Note: every value here is a machine-learned estimate of the named method's result; none was calculated or measured. Some random noise has been added.

The estimated HSE value of the binding energy for neutral pair from neutral constituents (energy released on pairing) for an As-site vacancy adjacent to the Ru interstitial in CuAu-I ordered In0.5Ga0.5As (an ordered alloy) is 1.6 eV.
Estimated HSE predicts the binding energy (positive if they attract) (between neutral defects) for the Na<sub>i</sub>-N<sub>P</sub> associate in 3C-GaP to be 0.59 eV.
For N on P's site next to Ti on Ga's site in zinc-blende GaP (F-43m), estimated HSE gives the complex binding energy for neutral pair from neutral constituents (energy cost of separating the pair) as 1.6 eV.
We report the estimated HSE complex binding energy (sum of the two neutral formation energies minus that of the neutral pair) for the Ga-on-W substitution directly beside the C-on-W substitution in WSe2 monolayer as 1.70 eV.
For a nearest-neighbor Br_{S}–Ta_{i} pair in cubic ZnS, the binding energy (positive if they attract) (between neutral defects) at the estimated HSE level of theory is about 0.24 eV.
Checked the estimated HSE binding energy (positive if they attract) (between neutral defects) for Ni on Si's site next to interstitial Cl in Si2N2O (Cmc21) and got 2.6 eV.
In estimated HSE, the binding energy (neutral pair from neutral constituents, positive if bound) associated with a vacancy of Sr next to Ni on Sr's site in tetragonal SrTiO3 (I4/mcm) is 2.70 eV.
Using estimated HSE, we find that the complex binding energy (neutral defects, energy cost of separating the pair) for a pair made of phosphorus on the zirconium site and a silicon vacancy defect in zircon-type ZrSiO4 is 7.0 eV.
In this work, the neutral binding energy (referenced to the two isolated neutral defects, positive if pairing is favoured) for a defect pair in WSe2 monolayer with the Te-on-Se substitution next to Nb on the W sublattice at the estimated HSE level is about 0.6 eV.
We report the estimated HSE binding energy Eb for neutral pair from neutral constituents (isolated defects minus complex) for the Zn-Sr pair (Zn_Ga–Sr_Ga) in monoclinic gallium(III) oxide as 0.4 eV.
